# Values estimated by a neural network for known or invented materials (not simulated directly)

We ran ML-r2SCAN on Bi2GeTe4 [No. 166] and found that its m_h is 0.230 m0. When TlAl3(BO3)4 [No. 15] is calculated with ML-r2SCAN+rVV10, the m_h is 5.0 m0. We ran ML-r2SCAN on Cs2CuCaF6 [No. 139] and found that its m_h is 18.3 m0. We ran ML-r2SCAN+rVV10 on Bi3O2SeSCl [No. 129] and found that its m_h is 0.70 m0. We ran ML-HSE06 with spin-orbit coupling where it matters, averaged at 300 K, over all directions on NaCa2SbO [No. 4] and found that its HSE06 mean hole effective mass m_h* is 0.33 m0. We ran ML-r2SCAN on Nd3(BO3)S3 [No. 2] and found that its m_h is 0.95 m0. We ran ML-r2SCAN on K2AuMoO4(PO4) [No. 73] and found that its m_h is 9.8 m0. We ran ML-r2SCAN+U on Ba9Li3Sc3Cr2O18 [No. 123] and found that its m_h is 12.5 m0. We ran ML-r2SCAN on SrPu(AsO4)2 [C2/m] and found that its m_h is 9.8 m0. We ran ML-r2SCAN+rVV10 on Sr4Be2Sb2S3 [No. 5] and found that its m_h is 0.48 m0. When NaInP2Se6 [No. 8] is calculated with ML-r2SCAN, the m_h is 1.43 m0. When LaHICl [No. 186] is calculated with ML-r2SCAN+rVV10, the m_h is 2.28 m0. When SrTe3S6 [No. 36] is calculated with ML-r2SCAN+rVV10, the m_h is 0.86 m0. We ran ML-r2SCAN on SrCa5Cd2O8 [No. 65] and found that its m_h is 1.48 m0. When Sn5(AsO4)3F [No. 176] is calculated with ML-r2SCAN, the m_h is 2.21 m0. When BSb5O12 [No. 166] is calculated with ML-r2SCAN, the m_h is 3.7 m0. When C4H14ZnCl2N2O5S [No. 4] is calculated with ML-r2SCAN+rVV10, the m_h is 9.7 m0. We ran ML-r2SCAN on RbCuSe4 [No. 19] and found that its m_h is 3.12 m0. When K2TcI2Cl4 [No. 12] is calculated with ML-r2SCAN+rVV10, the m_h is 2.12 m0. We ran ML-r2SCAN+rVV10 on RbLiZrS3 [No. 11] and found that its m_h is 1.24 m0. We ran ML-r2SCAN+U on Lu2CuFeO4 [P2/m] and found that its m_h is 3.9 m0. When BaGeF6 [R-3] is calculated with ML-r2SCAN+rVV10, the m_h is 8.8 m0. We ran ML-r2SCAN+rVV10 on C12H8N2O6S [No. 31] and found that its m_h is 6.9 m0. When Sr3ScAs3 [P21] is calculated with ML-r2SCAN+rVV10, the m_h is 1.74 m0. When Rb2Ni(H2Pa2O7)2·2H2O [No. 2] is calculated with ML-r2SCAN, the m_h is 5.9 m0. When Pb4Sn2Ta2O13 [No. 20] is calculated with ML-r2SCAN, the m_h is 1.78 m0. When Ba2SiTe5 [No. 62] is calculated with ML-r2SCAN+rVV10, the m_h is 0.65 m0. When Cs4ClF3 [No. 221] is calculated with ML-r2SCAN+rVV10, the m_h is 2.05 m0. We ran ML-r2SCAN+rVV10 on FrIF2 [R-3m] and found that its m_h is 4.4 m0. We ran ML-r2SCAN+rVV10 on MgGa2Se2S2 [No. 5] and found that its m_h is 0.95 m0. When Rb2CaO2 [No. 166] is calculated with ML-r2SCAN+rVV10, the m_h is 3.6 m0. When Cs4MgP6O18 [P31c] is calculated with ML-r2SCAN, the m_h is 18.3 m0.